Neural-network predictions for known or invented materials.

We ran ML-r2SCAN on LaZn4InNi4 [No. 115] and found that its interband imaginary permittivity ε″ at 1.25 eV is 27.6.
When Ba6Mn6Ag16F [No. 8] is calculated with ML-r²SCAN+U, the energy separation to the next valence band of the same spin is 0.040 eV.
When Li3Sr4CuAs4 [No. 194] is calculated with ML-r²SCAN+rVV10, the hole DOS effective mass is 0.68 m_0.
When PdP [No. 129] is calculated with ML-r2SCAN, the elastic stiffness C13 is 109 GPa.
When B4V2S9 [P-3c1] is calculated with ML-r²SCAN+U shifted to the HSE06 gap, the linear absorption coefficient (direct transitions, 589 nm) is 9.7 per μm.
When NbNi5 [No. 216] is calculated with ML-r2SCAN, the CIE 1976 lightness is 82.8.
When Y3RhGa5 [P-62m] is calculated with ML-r2SCAN (remark: probably metallic, and in good metals electrons carry most of the heat), the κ_L,min is 0.86 W/(m K).
When Ge6Te5 [No. 12] is calculated with ML-r²SCAN+rVV10, the mean sound velocity v_m is 2.42 km/s.